According to ML-r2SCAN, FrBe2F5 (C2) has an effective mass of electrons of 0.54 m_e.
At the ML-r2SCAN+U level, CsScCoO3 (Cmcm) shows an effective mass of electrons of 2.8 m_e.
At the ML-r2SCAN+U level, Ba6FeCuO8 (Cmmm) shows an effective mass of electrons of 4.6 m_e.
At the ML-r2SCAN+rVV10 level, O12H7Br2N (P2_1) shows an effective mass of electrons of 2.02 m_e.
According to ML-r2SCAN+rVV10, Cs6I5Br (C2/m) has an effective mass of electrons of 0.38 m_e.
At the ML-r2SCAN+rVV10 level, Ta2O5 (P-3c1) shows an effective mass of electrons of 1.22 m_e.
According to ML-r2SCAN+rVV10, RbNaCdS2 (I-4m2) has an effective mass of electrons of 0.267 m_e.
According to ML-r2SCAN, Sr4SbAsO (I4mm) has an effective mass of electrons of 0.29 m_e.
According to ML-r2SCAN+U, FeScTaO5 (Cc) has an effective mass of electrons of 3.3 m_e.
According to ML-r2SCAN, without spin-orbit coupling, over all directions, MgInSiN3 (P42nm) has an effective mass of electrons of 0.29 m_e.
According to ML-r2SCAN, Rh2Gd4O9 (C2) has an effective mass of electrons of 3.9 m_e.
At the ML-r2SCAN level, KSbF4 (P2_1) shows an effective mass of electrons of 1.68 m_e.
According to ML-r2SCAN+rVV10, CsRb3Zr2Se6 (P4_2/m) has an effective mass of electrons of 1.60 m_e.
According to ML-r2SCAN+rVV10, C12H14MoF6N6P (C2/c) has an effective mass of electrons of 10.6 m_e.
At the ML-r2SCAN level, NaInGe2O6 pyroxene shows an effective mass of electrons of 0.35 m_e.
According to ML-r2SCAN, Rb4Be8Sb3AsBr8 (P-1) has an effective mass of electrons of 0.72 m_e.
At the ML-r2SCAN level, Gd(OH)3 (P6_3/m) shows an effective mass of electrons of 0.66 m_e.
At the ML-r2SCAN+rVV10 level, C12H14N4O6 (P-1) shows an effective mass of electrons of 5.8 m_e.
At the ML-r2SCAN level, LiPtRhO4 (Imma) shows an effective mass of electrons of 0.90 m_e.
At the ML-r2SCAN+rVV10 level, C8H6O6Pb (P-1) shows an effective mass of electrons of 4.0 m_e.
At the ML-r2SCAN+rVV10 level, Cs2InAsTe (R3) shows an effective mass of electrons of 0.29 m_e.
According to ML-r2SCAN+U, CrHfNbO6 (C2/c) has an effective mass of electrons of 1.66 m_e.
According to ML-r2SCAN, Li23Zr12N23 (P1) has an effective mass of electrons of 1.33 m_e.
According to ML-r2SCAN+rVV10, Na3BiSe4 (I-43m) has an effective mass of electrons of 0.40 m_e.